Formula	Symmetry	Functional	Bulk modulus [GPa]
Nb3TeSe3	P-31m	ML-DFT (PBEsol)	94
Cr4GaC2P	P-6m2	ML-DFT (r2SCAN)	145
Ga4SnTe7	Pmn21	ML-r2SCAN+rVV10	21
ZnRh2F12	C2/c	ML-DFT (r2SCAN)	26